These calculated values have been blurred a little, so none is exact.

According to approximate HSE06, the association energy (neutral pair from neutral constituents, > 0 is attractive) for an aluminum-for-zirconium substitution adjacent to a nitrogen-for-oxygen substitution (Al$_{\mathrm{Zr}}$–N$_{\mathrm{O}}$) in ordered Hf$_{0.5}$Zr$_{0.5}$O$_2$ (Pc, an ordered alloy) equals 1.92 eV.
For InAs/AlGaSb (75% Al) (substrate: InAs(001)), approximate HSE06+SOC gives the ΔE$_v$ (InAs relative to Al$_{0.75}$Ga$_{0.25}$Sb) as about -0.4 eV.
With exchange and correlation described by approximate r2SCAN, the dopant energy at the interface relative to that in bulk Al$_{0.5}$Ga$_{0.5}$As for cadmium substituted for aluminum or gallium at the interface between Al$_{0.5}$Ga$_{0.5}$As and the GaAs(001) substrate (0.78×10¹⁴ per cm²) is -0.1 eV.
Within the approximate HSE06 approximation, the association energy (neutral pair from neutral constituents, > 0 is attractive) for a silicon-for-gallium substitution adjacent to a zinc-for-gallium substitution (Si$_{\mathrm{Ga}}$–Zn$_{\mathrm{Ga}}$) in zincblende GaAs takes the value about 1.8 eV.
In the approximate r2SCAN+rVV10 with HSE06 band edges description of the CaF$_2$ (110) [Fm$\bar{3}$m]/MgTiO$_3$ (01$\bar{1}$2) [R$\bar{3}$] interface, the ΔE$_v$ (CaF$_2$ relative to MgTiO$_3$) is -1.88 eV.
Checked the approximate HSE06+SOC ΔE$_v$ (Si$_{0.25}$Ge$_{0.75}$ relative to Ge) for Si0.25Ge0.75/Ge on Si0.34375Ge0.65625(001) and got about -0.3 eV.
Going by approximate r2SCAN, the ΔG$_{seg}$ at grain boundaries for a solid solution of strontium in iridium at a temperature of 750 K should be -2.15 eV.
For a Ru (11$\bar{2}$2) grain boundary with C at interstitial site 1 and O at interstitial site 3, the approximate HSE06 (Ansatz, on a learned potential's structure, coarse mesh) segregation energy per defect is -0.53 eV.
For magnesium occupying the silicon site at the interface of GaP grown on (001)-oriented silicon (1.69×10¹⁴ per cm²), approximate r2SCAN gives the change in ΔE$_v$ and ΔE$_c$ (GaP − Si) as 0.47 eV.
